Surrogate-model predictions

monoclinic ZrO2 in P21/c, nearest-neighbor pair of Ti on the Zr site and a Sn_Zr substitution by ML-HSE06 (remark: shallow levels aren't counted) => transition level above valence band (+2/+1) 0.19 eV
monoclinic HfO2, substitutional niobium impurity at the hafnium site next to vanadium in an interstitial position by surrogate HSE06 => pair binding energy for Nb_{Hf}′ + vanadium_{i}× ⇌ (Nb_{Hf}–vanadium_{i})′ (isolated defects minus complex) 0.63 eV
bulk hexagonal BN, As_N-Sc_B pair by ML-estimated HSE06 (remark: shallow levels aren't counted) => +1/0 level, VBM-referenced 1.88 eV
β-Ga2O3, Se on the O sublattice as a nearest neighbour of Al on the Ga sublattice by surrogate HSE06 => binding energy (positive if they attract) (between neutral defects) -0.14 eV
α-Al2O3, complex of F on the O site and an extra, interstitial O atom by ML-estimated HSE06 (remark: shallow levels aren't counted) => (-1/-3) level measured from the valence band maximum 8.06 eV
4H-SiC, Si occupying one C site next to Nb at a site normally held by C by estimated HSE06 (remark: shallow levels aren't counted) => E_C − ε(0/-1) 0.13 eV
α-quartz SiO2, nearest-neighbor pair of a P atom occupying a Si site and a Ba atom occupying a Si site by ML-predicted HSE06 (remark: shallow levels aren't counted) => 0/-1 level, VBM-referenced 2.53 eV